crystal; symmetry; system; theory; remark; result
TlDy2InSe4; R-3m; -; ML-r2SCAN+rVV10; 4f levels left out; estimated band gap E_g 1.14 eV
TaP; I41md; (110) surface; ML-r²SCAN; -; electron work function 4.06 eV
ZrRu contact on Ga2AsP(001); -; -; ML-r²SCAN; -; interfacial energy γ 0.62 J m⁻²
Rh3Mo8InRb4O32; #164; -; ML-r²SCAN; -; hole effective mass 8.6 m₀
Th3LaC24; #65; -; ML-r²SCAN; -; Drude plasma energy ħΩ_p 4.97 eV
CuMgTh; #189; -; ML-r²SCAN; -; Drude plasma energy ħΩ_p 3.08 eV
Zr5Sc5Pd2Pt2Au2; P63/mmc; Pt and Au on each other's sites, charge: 0; ML-r²SCAN; -; E_f (close antisite pair) 0.44 eV
Pb3Y2La3; #193; -; ML-r²SCAN; -; shear modulus 31.6 GPa
Sn5Cr2V2O14; #62; -; ML-r2SCAN+U; -; electron effective mass 5.7 m₀
CrLi5Br2Cl6; #65; -; ML-r2SCAN+rVV10; -; electron effective mass 6.5 m₀
MgMoO4(010) on a TiC(100) substrate; -; -; ML-r2SCAN+rVV10; this method failed a lab check; W_sep 0.71 J m⁻²
Ag4TaTi3; #221; -; ML-PBEsol with spin–orbit coupling; -; resistivity ρ at 300 K 38.7 μΩ-cm